Rough figures, taken from calculations and perturbed at random

approximate HSE06 gives boron on the nitrogen site next to a boron atom occupying a nitrogen site in h-BN (P63/mmc) a transition level for -1/-2 relative to the VBM of 4.81 eV.
approximate HSE06 predicts that Ti occupying one Hf site as a nearest neighbour of a vacancy on the Hf sublattice in monoclinic HfO2 (remark: the host may rearrange around Ti_Hf–v_Hf(-1); Ti_Hf–v_Hf can rearrange into a lower defect; the host may rearrange around v_Hf(-1)) has a binding energy (positive if they attract) (Ti_Hf(0) + v_Hf(-1) → Ti_Hf–v_Hf(-1)) of 0.69 eV.
approximate HSE06 predicts that one Zn atom in place of a host Si atom and the F interstitial side by side in Si-I has an energy of the 0/-1 transition above the valence band top of -0.21 eV.
approximate HSE06 predicts that the O_i defect directly beside a single O interstitial in cubic Y2O3 (Ia-3) has a 0/-2 level relative to the VBM of 1.18 eV.
approximate HSE06 predicts that the C_O-Y_Zr pair in monoclinic ZrO2 has a transition level above valence band (0/-1) of 3.37 eV.
approximate HSE06 gives a complex of Cd replacing a Ga atom and Li substituting for Ga in wurtzite GaN a ε(-2/-3) − E_V of 1.91 eV.
approximate HSE06 gives As at a site normally held by Si with the N_C substitutional defect as its nearest neighbour in 4H-SiC a +1/0 thermodynamic level (from VBM) of 1.56 eV.
approximate HSE06 predicts that the Cd_Ga-Zn_Ga pair in zinc-blende GaP has an energy lowering upon pairing, Cd_Ga(-1) + Zn_Ga(-1) + 2 h⁺ → Cd_Ga–Zn_Ga(0) of 0.05 eV.